Neural-network predictions for real and hypothetical materials (not first-principles results)

MoB(001) (I41/amd) with a Cr2AlC(0001) (P63/mmc) overlayer was studied in ML-r2SCAN+rVV10 (remark: this method failed a lab check), where its interfacial work of separation equals 5.55 J m-2.

Within ML-r2SCAN+rVV10, the (310) surface of Li2CaGeTe4 in I-42m is found to have a γ_surf of 0.41 J m-2.

Within ML-r2SCAN+U, CaSb(SeO4)2 in C2/m (remark: without LO-TO splitting) is found to have a highest-frequency Γ mode without LO–TO splitting of 855 cm^-1.

Os2TaGa in Fm-3m, no. 225 was studied in ML-HSE06, where its estimated energy gap equals 0.21 eV.

A neutral O vacancy defect in Zn4OSe3 in P-43m, no. 215 (under oxygen-rich conditions) was studied in ML-r²SCAN, where its E_f equals 3.78 eV.

amorphous Si61Ge15Te24 was studied in ML-r2SCAN+rVV10 (remark: a learned potential made the glass), where its Young's modulus equals 62 GPa.

Within ML-r²SCAN, the (01-18) surface plane of Mn2Al2C3 in R-3m, no. 166 is found to have an electron work function of 4.30 eV.

Na3I2Br in Immm, no. 71 was studied in ML-r2SCAN+rVV10, where its effective mass (holes) equals 1.52 m_0.

The (001) surface of Zr6Rh5Pd in Immm was studied in ML-r²SCAN, where its oxygen adsorption energy calculated with the r²SCAN functional equals -2.59 eV.

LiHfO(PO4) in C2/c was studied in ML-r²SCAN, where its estimated energy gap equals 5.60 eV.

Within ML-r²SCAN, the (001) surface of Zr5Ni4P4 in I4/m is found to have a γ_surf of 2.02 J m-2.

NaPaF6 in P42/m, no. 84 was studied in ML-r2SCAN and r2SCAN+rVV10, where its εs equals 7.0.

Within ML-r2SCAN+D3, Ge18Si30Se52 glass (remark: a learned potential made the glass) is found to have an E_form of -0.21 eV/atom.

Within ML-r²SCAN, ZnAg2Ge2 in I4/mmm, no. 139 is found to have a bulk modulus B0 of 78 GPa.

A F substitutional on O in strontium gallate in P63, no. 173 (in the growth regime where the defect forms most readily) was studied in ML-r2SCAN with HSE06 band edges (remark: further charges may be stable), where its defect formation enthalpy with the Fermi energy at midgap equals 0.06 eV.

Within ML-r2SCAN+rVV10 with HSE06 band edges, the interface between Zr(0001) and zabuyelite-type Li2CO3(001) is found to have an n-type Schottky barrier height of 2.41 eV.

Within ML-r2SCAN+rVV10, aluminum oxyfluoride in Ama2, no. 40 is found to have an effective mass (holes) of 2.35 m_0.

β-Al0.25In0.5Ga1.25O3/β-AlGaO3 on β-Al0.25In0.25Ga1.5O3(001) was studied in an ML model of a dielectric-dependent hybrid + spin-orbit coupling (remark: this method failed a lab check), where its Ec(β-AlGaO3) - Ec(β-Al0.25In0.5Ga1.25O3) equals 0.98 eV.

Within ML-r²SCAN, Ca5In2 in Cccm is found to have a Drude plasma energy ħΩ_p of 1.30 eV.

Within ML-r²SCAN, InCoO3 in P63/mmc (at 300 K) is found to have a κL (isotopically pure) of 41 W/(m·K).

Within ML-r²SCAN, amorphous SiO2/HfO2 with an oxide layer of 75% Gd and 25% In (remark: a learned potential made the glass; this method failed a lab check; the HfO2 is largely crystalline) is found to have a ΔVth of -0.368 V.

MgBi2O4 in Pnma, no. 62 was studied in ML-r2SCAN+rVV10, where its formation energy per atom equals -1.70 eV/atom.

BiAlSn6O16 in Cm was studied in ML-r²SCAN, where its effective mass (holes) equals 2.14 m_0.

Within ML-r²SCAN, amorphous Zr80Cu20 oxide (remark: a learned potential made the glass) is found to have an εs of 23.0.

Within ML-r2SCAN+rVV10, TiO2(100) (P42/mnm) with a GeO2(101) (P42/mnm) overlayer (remark: this method failed a lab check) is found to have an interfacial work of separation of 2.83 J m-2.

Within ML-r²SCAN, an amorphous SiO2/HfO2 gate stack with 75% W–25% Ge oxide dipole layer (remark: a learned potential made the glass; this method failed a lab check; the HfO2 is largely crystalline) is found to have a ΔVth of -0.193 V.

Ca3GdZn4 in Amm2, no. 38 was studied in ML-r2SCAN, quasi-harmonic to first order, where its average linear CTE at 300 K (r2SCAN) equals 17.7 ppm/K.

Within ML-r2SCAN+rVV10, Ru2Te3Se in Pm is found to have a bulk modulus B0 of 97 GPa.

The (12-31) surface plane of Nb7Ru6Zn8 in P6/m, no. 175 was studied in ML-r²SCAN, where its electron work function equals 4.36 eV.

Within ML-r²SCAN, YHfAg4 in P4/mmm, no. 123 is found to have a formation energy per atom of -0.17 eV/atom.

BaPb2MnCl8 in C2, no. 5 was studied in ML-r2SCAN+U+rVV10, where its effective mass (holes) equals 3.16 m_0.

the junction between YAlxSc1−xO3 (x = 0.5) and BaTiO3 on PbSnO3(001) was studied in an ML model of a dielectric-dependent hybrid + spin-orbit coupling (remark: this method failed a lab check), where its Ev(YAl0.5Sc0.5O3) - Ev(BaTiO3) equals -0.37 eV.